Values estimated by a neural network for known or invented materials

We ran ML-r2SCAN on the Mo3Nb/amorphous Al2O3 interface (remark: a learned potential made the glass; this method failed a lab check) and found that its effective work function is 3.95 eV.

We ran ML-r2SCAN on Re3Ru on amorphous HfSiO4 (remark: a learned potential made the glass; this method failed a lab check) and found that its effective work function is 4.45 eV.

We ran ML-r2SCAN on the La3Al/amorphous ZrO2 interface (remark: a learned potential made the glass; this method failed a lab check) and found that its effective work function is 3.57 eV.

We ran ML-r2SCAN on the crystalline CuNbN2/amorphous HfSiO4 interface (remark: a learned potential made the glass; this method failed a lab check) and found that its effective work function is 4.40 eV.

We ran ML-r2SCAN on the Ta3Si/amorphous HfSiO4 interface (remark: a learned potential made the glass; this method failed a lab check) and found that its effective work function is 4.17 eV.

When the Ti3Mn/amorphous HfO2 interface is calculated with ML-r2SCAN (remark: a learned potential made the glass; this method failed a lab check), the effective work function is 3.54 eV.

We ran ML-r2SCAN on the W3Ta/amorphous HfO2 interface, interfacial oxygen 4.5 nm⁻² (remark: a learned potential made the glass; this method failed a lab check) and found that its effective work function is 4.07 eV.

When crystalline Cd3Al on amorphous HfO2 with 2 O/nm² between them is calculated with ML-r2SCAN (remark: a learned potential made the glass; this method failed a lab check), the effective work function is 4.07 eV.

When the crystalline Ca3TiN4/amorphous SiO2 interface is calculated with ML-r2SCAN (remark: a learned potential made the glass; this method failed a lab check), the effective work function is 3.23 eV.

When the BaBi/amorphous Al2O3 interface is calculated with ML-r2SCAN (remark: a learned potential made the glass; this method failed a lab check), the effective work function is 3.39 eV.

We ran ML-r2SCAN on Au3Ag on amorphous ZrO2 (remark: a learned potential made the glass; this method failed a lab check) and found that its effective work function is 4.54 eV.

We ran ML-r2SCAN on the crystalline Ta3YN4/amorphous HfO2 interface, interfacial oxygen 4.5 nm⁻² (remark: a learned potential made the glass; this method failed a lab check) and found that its effective work function is 4.12 eV.

We ran ML-r2SCAN on the crystalline W3Pt/amorphous Al2O3 interface (remark: a learned potential made the glass; this method failed a lab check) and found that its effective work function is 4.62 eV.

We ran ML-r2SCAN on the crystalline HfAlN2/amorphous ZrO2 interface (remark: a learned potential made the glass; this method failed a lab check) and found that its effective work function is 3.60 eV.

We ran ML-r2SCAN on FeMo on amorphous HfO2 (remark: a learned potential made the glass; this method failed a lab check) and found that its effective work function is 3.96 eV.

We ran ML-r2SCAN on crystalline HfCdN2 on amorphous HfO2 with 7 O/nm² between them (remark: a learned potential made the glass; this method failed a lab check) and found that its effective work function is 4.56 eV.